Compound	Symmetry	Case	Method	Remark	(-1/0) CTL above the VBM [eV]
MgSiAsP	Cc	Ge on the As site (Ge_As)	ML-r2SCAN with HSE06 band edges	further charges may be stable	0.91
AgGeVO5	C2/c	Ge-on-vanadium antisite (Ge_V)	ML-HSE	further charges may be stable	0.61
Sc2Se3	C2/m	In on Se's site	ML-DD-RSH-CAM	further charges may be stable	1.66
BiCaO2Cl	Cmcm	Ca-on-Bi antisite (Ca_Bi)	ML-r2SCAN with HSE06 band edges	further charges may be stable	1.02
holmium tin iodide Ho2SnI2	R-3m	Se on the I site (Se_I)	ML-r2SCAN+rVV10 with HSE06 band edges	further charges may be stable; 4f levels left out	0.06
rubidium silver selenide RbAgSe4	P212121	N on the Se site (N_Se)	ML-DD-RSH-CAM	further charges may be stable	1.47
calcium zinc oxide Ca2ZnO3	Cmc21	Li on the Ca site (Li_Ca)	ML-r2SCAN with HSE06 band edges	further charges may be stable	1.13
MgHg3Te4	P-43m	Li on Mg's site	ML-HSE	further charges may be stable	0.03
ordered CuIn0.5Al0.5Te2	I-42m	Zn on the In site (Zn_In)	ML-r2SCAN+rVV10 with HSE06 band edges	further charges may be stable	0.02
CoPt2S4	P2/m	S vacancy	ML-DD-RSH-CAM	further charges may be stable	0.79
SrGa2Si2O8	C2/c	Nb on Si's site	ML-r2SCAN with HSE06 band edges	further charges may be stable	5.41
TiSn7O16	Immm	Nb on Ti's site	ML-r2SCAN with HSE06 band edges	further charges may be stable	3.83
Mg8B5N10I	Imma	Si on the B site (Si_B)	ML-HSE	further charges may be stable	3.06
beryllium molybdenum nitride Be3MoN4	Pmn21	Fe on the Be site (Fe_Be)	ML-r2SCAN with HSE06 band edges	further charges may be stable	3.34
silver tetrafluoroaurate	C2/c	Ag-on-Au antisite (Ag_Au)	ML-r2SCAN with HSE06 band edges	further charges may be stable	1.57
InCuSeS	P-1	S-on-In antisite (S_In)	ML-r2SCAN with HSE06 band edges	further charges may be stable	0.50
Rb3Zr2P5S18	C2/m	Al on Zr's site	ML-r2SCAN with HSE06 band edges	further charges may be stable	0.99
Ca4LaO10Gd3	Cm	Mg on the La site (Mg_La)	ML-r2SCAN with HSE06 band edges	further charges may be stable	1.02
tin diselenide	Pna21	F on the Se site (F_Se)	ML-HSE	further charges may be stable	1.18
ordered Mg0.5Zn0.5Te0.5Se0.5	R3m	Bi on the Se site (Bi_Se)	ML-HSE	further charges may be stable	0.90
ZnSiP2	I-42d	Ga on Zn's site	ML-r2SCAN with HSE06 band edges	further charges may be stable	2.11
BaGeTeO6	P-6c2	N on the O site (N_O)	ML-r2SCAN with HSE06 band edges	further charges may be stable	2.95
magnesium silicon phosphide	I-42d	Li on the Mg site (Li_Mg)	ML-r2SCAN with HSE06 band edges	further charges may be stable	0.29
ordered Rb0.5K0.5SbS2	C2	missing S atom (v_S)	ML-r2SCAN+rVV10 with HSE06 band edges	further charges may be stable	2.02
KPO3	P21/c	F on O's site	ML-r2SCAN with HSE06 band edges	further charges may be stable	4.39
germanium selenide	Pnma	P on the Se site (P_Se)	ML-r2SCAN+rVV10 with HSE06 band edges	further charges may be stable	0.12
stannite silver zinc tin sulfide	-	Al on the Sn site (Al_Sn)	ML-r2SCAN with HSE06 band edges	further charges may be stable	0.09
C4H6N8O8	P21	interstitial H	ML-DD-RSH-CAM	further charges may be stable	4.55
trifluoramine oxide	P-3m1	F-on-O antisite (F_O)	ML-r2SCAN+rVV10 with HSE06 band edges	further charges may be stable	4.61
magnesium gallate	Pnma	Mg-on-Ga antisite (Mg_Ga)	ML-DD-RSH-CAM	further charges may be stable	1.75
cesium zinc telluride Cs4ZnTe5	C2/c	Li on the Zn site (Li_Zn)	ML-DD-RSH-CAM	further charges may be stable	0.73
KMgF3	Pm-3m	Li on Mg's site	ML-DD-RSH-CAM	further charges may be stable	3.69